Estimated by a model fitted to DFT

Task: estimate the ML-predicted r2SCAN+rVV10 result for a hexagonal Co(10-10)/orthorhombic BaNb2O6(010) stack (remark: this method failed a lab check: work of separation).
Answer: W_sep 1 J m⁻²

Task: estimate the ML-predicted r2SCAN+rVV10 result for a cubic Ni3Si(110)/cubic LiCl(100) stack (remark: this method failed a lab check: work of separation).
Answer: W_sep 0.8 J m⁻²

Q: What does ML-predicted r2SCAN+rVV10 give for a tetragonal K2PtCl4(100)/cubic CdS(111)A stack?
A: The W_sep is 0.3 J m⁻².

Task: estimate the ML-predicted r2SCAN+rVV10 result for Al(001) on OsO2(101) (rutile structure) (remark: this method has passed no lab check, and failed one on pairs that react).
Answer: W_sep 3.6 J m⁻²

Task: estimate the ML-predicted r2SCAN+rVV10 result for Pm-3m HoTl(110) on R-3m RbSmSe2(10-14) (remark: this method failed a lab check: work of separation).
Answer: W_sep 0.9 J m⁻²

Q: What does ML-predicted r2SCAN+rVV10 give for a cubic CoAl(110)/hexagonal Hf5Si3(10-10) stack?
A: The W_sep is 4.1 J m⁻².

Q: What does ML-predicted r2SCAN+rVV10 give for a cubic YAg(110)/cubic HfB12(111) stack?
A: The W_sep is 3.9 J m⁻².

Task: estimate the ML-predicted r2SCAN+rVV10 result for a cubic LuMg(111)/hexagonal C(0001) stack.
Answer: W_sep 1.2 J m⁻²

Q: What does ML-predicted r2SCAN+rVV10 give for Fm-3m PtIn2(111) on Fm-3m Fe3Si(111)?
A: The W_sep is 2.6 J m⁻².

Q: What does ML-predicted r2SCAN+rVV10 give for a TaN(10-10) (P-62m)/rhombohedral Sr3V2O8(01-12) stack (remark: this method failed a lab check: work of separation)?
A: The W_sep is 1.8 J m⁻².

Task: estimate the ML-predicted r2SCAN+rVV10 result for a cubic Nb3Au(100)/hexagonal CuScO2(11-20) stack (remark: this method failed a lab check: work of separation).
Answer: W_sep 2.2 J m⁻²

Task: estimate the ML-predicted r2SCAN+rVV10 result for a tetragonal CuAu(001)/tetragonal WSi2(101) stack.
Answer: W_sep 3.5 J m⁻²

Task: estimate the ML-predicted r2SCAN+rVV10 result for a TaN(10-10) (P-6m2)/tetragonal CoGa3(001) stack.
Answer: W_sep 2 J m⁻²

Task: estimate the ML-predicted r2SCAN+rVV10 result for a cubic LuIr2(100)/tetragonal Zr3Si(110) stack.
Answer: W_sep 4.4 J m⁻²

Task: estimate the ML-predicted r2SCAN+rVV10 result for R-3m Bi4Se3(0001) on Cmcm ZrGe2(001).
Answer: W_sep 0.7 J m⁻²

Q: What does ML-predicted r2SCAN+rVV10 give for a cubic SrTl(100)/cubic Cr(110) stack?
A: The W_sep is 2.3 J m⁻².

Q: What does ML-predicted r2SCAN+rVV10 give for a cubic InAs(110)/rhombohedral KTbS2(10-14) stack?
A: The W_sep is 0.4 J m⁻².

Q: What does ML-predicted r2SCAN+rVV10 give for a rhombohedral Pt3Te4(0001)/orthorhombic SrGd2O4(100) stack (remark: this method failed a lab check: work of separation)?
A: The W_sep is 0.4 J m⁻².

Q: What does ML-predicted r2SCAN+rVV10 give for a tetragonal NbAs(101)/orthorhombic Sr2PdO3(001) stack (remark: this method failed a lab check: work of separation)?
A: The W_sep is 0.8 J m⁻².

Q: What does ML-predicted r2SCAN+rVV10 give for I4/mmm TiGa3(001) on Pm-3m PdCu3(100)?
A: The W_sep is 3.9 J m⁻².

Task: estimate the ML-predicted r2SCAN+rVV10 result for a cubic RuAl(111)/cubic LaNi2(100) stack.
Answer: W_sep 3.9 J m⁻²

Task: estimate the ML-predicted r2SCAN+rVV10 result for a hexagonal Li3N(10-10)/tetragonal HfO2(101) stack.
Answer: W_sep 0.8 J m⁻²

Q: What does ML-predicted r2SCAN+rVV10 give for a cubic TiRe(110)/cubic TaN(100) stack?
A: The W_sep is 4.1 J m⁻².

Task: estimate the ML-predicted r2SCAN+rVV10 result for Cmcm ScGe(001) on P4/mmm TiAl(001).
Answer: W_sep 3.3 J m⁻²